Machine-learning estimates, not calculations

α-SnO, interstitial Co atom as a nearest neighbour of one S atom in place of a host O atom by estimated HSE06 → binding energy for S_O(0) + Co_i(+2) → S_O–Co_i(+2) 0.08 eV
hexagonal La2O3 in P-3m1, Sn_La substitutional defect paired with Y on the La sublattice at nearest-neighbour distance by ML-estimated HSE06 (remark: shallow levels aren't counted) → transition level for -1/-3 relative to the VBM 4.83 eV
β-Ga2O3, As_O-Si_Ga pair by ML-estimated HSE06 (remark: shallow levels aren't counted) → ε(+7/+6) above the valence band maximum 0.03 eV
alpha-GaN, one Sn atom in place of a host Ga atom as a nearest neighbour of the O_i defect by ML-estimated HSE06 → binding energy (positive if they attract) (Fermi level at the valence band's top) -0.42 eV
bulk 2H-WS2, Ga on W's site next to a vacancy of W by ML-predicted HSE06 → binding energy for Ga_W(0) + v_W(0) → Ga_W–v_W(0) 1.13 eV
TiSi2, Hf_Si + V_Si complex, C54 by ML-predicted r2SCAN → long-range migration barrier 1.72 eV
cuprite Cu2O, 0 state of interstitial Si atoms by surrogate r2SCAN → diffusion barrier 0.61 eV
zinc-blende ZnTe, Sr substituting for Zn with the Si_Zn substitutional defect as its nearest neighbour by ML-predicted HSE06 → binding energy (attraction positive) for Si_Zn(-2) + Sr_Zn(0) → Si_Zn–Sr_Zn(-2) 0.28 eV
diamond cubic Si in Fd-3m, Pd on Si's site next to S on Si's site by surrogate HSE06 → pair binding energy for a Fermi level at the conduction band's bottom 1.48 eV
cubic GaAs, empty As lattice site next to Re substituting for Ga by ML-estimated HSE06 → neutral-state association energy 1.27 eV
fluorite CaF2, Ni on the Ca sublattice with Cl occupying one F site as its nearest neighbour by surrogate HSE06 (remark: shallow levels aren't counted) → (0/-1) level measured from the valence band maximum 6.35 eV
orthorhombic Si2N2O, aluminum replacing a silicon atom next to a Mo_Si substitution by ML-predicted HSE06 → energy lowering upon pairing, Al_Si(-1) + Mo_Si(+1) → Al_Si–Mo_Si(0) 0.87 eV
zinc-blende BAs, nearest-neighbour configuration of substitutional Cu on the B site and the C-on-As substitution by ML-estimated HSE06 → association energy for C_As(-1) + Cu_B(0) → C_As–Cu_B(-1) 0.66 eV
alpha-Al2O3 in R-3c, B-on-Al substitution with an interstitial Mn atom as its nearest neighbour by surrogate HSE06 → binding energy (positive if they attract) (B_Al(0) + Mn_i(+2) → B_Al–Mn_i(+2)) 1.3 eV
crystalline InGaZnO4, with Ga and Zn ordered in rows, Ga on Zn's site next to Re on Ga's site by estimated HSE06 → charge-neutral pair binding energy 0.12 eV
α-quartz SiO2, lithium in place of one silicon atom next to interstitial hydrogen by ML-estimated HSE06 (remark: shallow levels aren't counted) → thermodynamic charge transition level (+2/+1) from the valence band 0.24 eV